Surrogate-model predictions

ML-r2SCAN+rVV10 predicts that Fm-3m Al(111) on Ccce AuSn4(001) has a work of separation of 1.09 J/m².
ML-r2SCAN+rVV10 predicts that antifluorite potassium telluride (110) with a C15 MgCu$_2$(100) overlayer (remark: this method failed a lab check: work of separation) has a work of separation of 0.79 J/m².
ML-r2SCAN+rVV10 gives P6/mmm AlB2(0001) on Cmcm SrSn(001) a work of separation of 1.38 J/m².
ML-r2SCAN+rVV10 predicts that hcp lutetium(10$\bar{1}$1) with an orthorhombic YGe(001) overlayer has a work of separation of 2.14 J/m².